{"compound": "Nb₂GaC(0001)/SrH₂(011) interface", "method": "ML-r²SCAN+rVV10", "remark": "this method failed a lab check", "work of separation per unit area [J/m2]": 1.89}
{"compound": "Ta₄AlC₃(0001)/AgSbF₆(110) interface", "method": "ML-r²SCAN+rVV10", "remark": "this method failed a lab check", "work of separation per unit area [J/m2]": 3.54}
{"compound": "P-3m1 Ba3MgNb2O9(11-20) on Pnma BaI2(001)", "method": "ML-r²SCAN+rVV10", "remark": "this method failed a lab check", "work of separation per unit area [J/m2]": 0.66}
{"compound": "TiSi₂(111) [Fddd]/tetragonal YSi₂(001) interface", "method": "ML-r²SCAN+rVV10", "remark": "this method failed a lab check", "work of separation per unit area [J/m2]": 1.90}